Machine-learning estimates, not calculations

With surrogate HSE06, we obtain for the Be_i-Ni_i complex in baddeleyite-type HfO2 (remark: shallow levels aren't counted) a +2/0 charge-state transition energy above the VBM of 4.23 eV.

With estimated HSE06, we obtain for a N atom occupying an O site next to a Ni interstitial in bixbyite Y2O3 (remark: shallow levels aren't counted) an energy of the +2/+1 transition above the valence band top of 1.62 eV.

Calculations on Ca in place of one Ga atom paired with substitutional K on the Ga sublattice in hexagonal GaN with surrogate HSE06 (remark: shallow levels aren't counted) yield a position of the 0/-1 level above the VBM of 0.96 eV.

Calculations on substitutional niobium on the gallium sublattice beside substitutional arsenic on the gallium sublattice in zinc-blende GaAs in F-43m with surrogate HSE06 (remark: shallow levels aren't counted) yield a transition level above valence band (+1/0) of 0.79 eV.

With surrogate HSE06, we obtain for interstitial Co next to interstitial O in SiGe, ordered as zinc blende (the real alloy is random) (remark: shallow levels aren't counted) a transition level above valence band (+1/0) of 1.03 eV.

With ML-estimated HSE06, we obtain for Ti substituting for Mg paired with Y at a Mg site in rock-salt MgO (remark: shallow levels aren't counted) a ε(+3/+2) referenced to the valence band edge of 2.63 eV.

With ML-estimated HSE06, we obtain for a complex of B in place of one Al atom and substitutional Ni on the Al sublattice in wurtzite AlN in P63mc (remark: shallow levels aren't counted) a transition level for 0/-1 relative to the VBM of 1.56 eV.

With surrogate HSE06, we obtain for the first-neighbour pair formed by an interstitial Cr atom and H at an interstitial site in β-Ga2O3 (remark: shallow levels aren't counted) a location of ε(+4/+3) above the valence band edge of 1.01 eV.